- Sr$_2$Mg$_3$Zn$_4$ (space group Cmce): ML-r²SCAN compression modulus 38 GPa
- RbSbO$_3$ (space group R$\bar{3}$): ML-r2SCAN+rVV10 compression modulus 76 GPa
- La$_2$LuCuO$_5$ (space group P$\bar{3}$c1), at T = 300 K: ML-r²SCAN lattice contribution to thermal conductivity in the isotopically pure limit 4 W/mK
- Pd solute in Rh at 800 K: ML-r²SCAN free energy of solute segregation to grain boundaries -0.2 eV
- Zn$_2$MoOF$_5$ (space group P6$_3$/mmc): ML-r2SCAN and HSE06 static relative permittivity 7
- MgZn$_2$Cd$_2$Se$_5$ (space group P2$_1$/c): ML-r²SCAN average LTC at room temperature excluding isotope scattering, from r2SCAN Boltzmann transport calculations 4 W/mK
- Li$_2$GeMoO$_6$ (space group R3): ML-r2SCAN+U shear modulus G 64 GPa
- Na$_2$TlRh$_3$F$_{12}$ (space group C2/c): ML-r²SCAN E$_{form}$ -2.1 eV/atom